rhombohedral B1 Ga1 O3 (01-12) (space group No. 167), from the bulk band edges | ML-r²SCAN | VBM depth below vacuum 9.01 eV
triclinic Ge4 O1 Se3 (1-12) (space group No. 2), from the bulk band edges | ML-HSE06 | VBM depth below vacuum 5.33 eV
SrMoGeO5 (space group C2/c), (100) surface, from the bulk band edges | ML-r2SCAN+U | VBM depth below vacuum 4.71 eV
orthorhombic Ge1 Ru1 S4 Sn2 (010) (space group No. 36), from the bulk band edges | ML-r²SCAN | VBM depth below vacuum 4.89 eV